Learned estimates of DFT results for possibly hypothetical materials (not simulated directly):

[ML-hybrid DFT (HSE06)] NaSrHfAsO6 (P4_2/mmc): low-frequency dielectric constant = 25.7
[ML-DFT (r2SCAN)] Mn (I-43m), dilute Te impurity: solution energy referenced to the solute's elemental chemical potential = 0.14 eV
[ML-r²SCAN+rVV10 with HSE06 band edges] Cd4SeS3 (Pmn2_1), Cl_Se center, in the growth regime where the defect forms most readily (remark: further charges may be stable): midgap formation energy = -0.22 eV
[ML-DFT (r2SCAN)] Tl2Se3 (P61), neutral Se vacancy, Se-rich: E_form = 0.71 eV
[ML-HSE06 + spin-orbit coupling] junction between In0.375Al0.625P and GaAs, coherently strained to (001)-oriented GaAs0.5625Sb0.4375 (remark: this method failed a lab check): barrier height for electrons going from In0.375Al0.625P to GaAs = -0.26 eV
[ML-r²SCAN+rVV10] glassy (Ta2O5)0.515(GeO2)0.303(PbO)0.136(TiO2)0.045 (remark: a learned potential made the glass): mass density ρ_m = 6.86 g/cm^3
[ML-DFT (r2SCAN)] BaCa4Ni2 (Ima2): plasma energy ħω_p = 1.93 eV
[ML-DFT (r2SCAN)] Nb4V2Ge5 (Ibam): plasma energy ħω_p = 2.26 eV